In₂S₂Te in I4₁md, tetragonal was studied in ML-r²SCAN+rVV10, where its mean lattice thermal conductivity with one isotope of each element at 300 K by the Boltzmann equation in r2SCAN equals 1.72 W/(m K).
Within ML-r²SCAN+rVV10, BaNa₅P₄Ta in Cc, monoclinic (temperature: 300) is found to have a mean lattice thermal conductivity with one isotope of each element at 300 K by the Boltzmann equation in r2SCAN of 1.08 W/(m K).
Within ML-r²SCAN, In₃Na₄S₈Sc in P1̄, triclinic is found to have a mean lattice thermal conductivity with one isotope of each element at 300 K by the Boltzmann equation in r2SCAN of 1.65 W/(m K).
stannite-type copper zinc tin sulfide (T = 300 K) was studied in ML-r²SCAN, where its isotopically pure lattice thermal conductivity equals 10.1 W/(m K).
CrInO₆Sb in P4₂nm, tetragonal (T = 300 K) was studied in ML-r²SCAN+U, where its isotopically pure lattice thermal conductivity equals 12.4 W/(m K).
Within ML-r²SCAN+U, AuF₆NiTl in Pm, monoclinic (T = 300 K) is found to have an isotopically pure lattice thermal conductivity of 0.86 W/(m K).
Within ML-r²SCAN, CoGaS₃ in P321, trigonal is found to have a mean lattice thermal conductivity with one isotope of each element at 300 K by the Boltzmann equation in r2SCAN of 19.1 W/(m K).
Within ML-r²SCAN+rVV10, caesium guanidinate in P2₁/c, monoclinic (T = 300 K) is found to have an isotopically pure lattice thermal conductivity of 1.12 W/(m K).